Estimated by a model fitted to DFT

We ran ML-r²SCAN on Si migration by the interstitial mechanism in Cu2O (Pn-3m) (cuprite, charge +4) and found that its migration barrier is 1.08 eV.